Formula & Symmetry & Theory & Result \\
\hline
orthorhombic La$_{14}$Ag$_{3}$Ir$_{6}$Au$_{3}$ & #62 & ML-DFT (r2SCAN) & permittivity at 633 nm (ε2) 15.2 \\
monoclinic Au$_{8}$Zn$_{2}$Sb & #12 & ML-DFT (r2SCAN) & volume 17.9 Å³/atom \\
LaMg2Sc2As3O12 & P21/m & ML-r2SCAN shifted to the HSE06 gap & onset of direct absorption at 1 per μm 5.08 eV \\
cubic Cu$_{2}$SnAl & #225 & ML-DFT (r2SCAN) & colour CIELAB (L*) 90.0 \\